Machine-learning estimates for real and hypothetical materials (not simulated directly)

With ML-r²SCAN+rVV10 with HSE06 band edges, we obtain for Li3PO4(110) covered by Ni(001) an electron injection barrier of 4.45 eV.

With ML-DFT (r2SCAN), we obtain for Ge2OHF (space group Cmme) an E_form of -1.11 eV atom⁻¹.

With ML-HSE06+SOC, we obtain for the In0.4375Ga0.5625As/In0.6875Ga0.3125P heterojunction on a (001) GaAs substrate (remark: this method failed a lab check) a barrier height for electrons going from In0.4375Ga0.5625As to In0.6875Ga0.3125P of 0.32 eV.

With ML-HSEsol, we obtain for CoHg3Br3 (space group P4/mmm, no. 123) (remark: without LO-TO splitting) a highest phonon wavenumber at q = 0 (without LO–TO splitting) of 265 cm⁻¹.

With ML-DFT (r2SCAN), we obtain for a neutral vacancy on the Co sublattice in ZnCoAlO4 (space group Cmcm, no. 63) (Co-rich growth conditions) a formation energy of 5.21 eV.

Calculations on a-GaHfOx (Ga:Hf = 96:4) with ML-r²SCAN+rVV10 (remark: a learned potential made the glass) yield a ρ of 5.48 g/cm3.

Calculations on CuMoON2 (space group P1, no. 1) with ML-DFT (r2SCAN) (remark: without LO-TO splitting) yield a highest phonon wavenumber at q = 0 (without LO–TO splitting) of 962 cm⁻¹.

With ML-DFT (r2SCAN), we obtain for La3BiO6 (space group P21/c, no. 14) (temperature: 300) a Tr(κ_L)/3 of the isotopically pure material at room temperature (BTE, r2SCAN functional) of 1.42 W/(m K).

Calculations on NiSi(111) covered by Al(111) with ML-r²SCAN+rVV10 (remark: this method failed a lab check) yield a separation work of 2.49 J/m2.

Calculations on amorphous C51H20Si16N13 at 2.340 g/cm³ with ML-r²SCAN+rVV10 (remark: a learned potential made the glass) yield an energy of formation from the elements of 0.02 eV atom⁻¹.

Calculations on NaMg2Al2PSe4 (space group P21, no. 4) with ML-DFT (r2SCAN) yield an elastic shear modulus of 19.0 GPa.

With ML-DFT (PBEsol), we obtain for the VTc2Si (110) surface (space group P4/mmm, no. 123) an E_surf of 2.67 J/m2.

Calculations on Sc8Al2In (space group Imm2) with ML-DFT (r2SCAN) yield a plasma frequency of 1.61 eV.

With ML-DFT (r2SCAN), we obtain for a Pt3Zr/amorphous HfSiO4 gate stack (remark: a learned potential made the glass) an unrelaxed work of separation of 1.28 J/m2.

Calculations on RbTaMoSe4 (space group Pmm2, no. 25) with ML-r²SCAN+rVV10 yield an electron effective mass of 0.92 m_e.

Calculations on a neutral vacancy on the Pd sublattice in Y3Pd13Ga2 (space group P6/mmm, no. 191) (Pd-rich growth conditions) with ML-DFT (r2SCAN) yield a formation energy of 0.80 eV.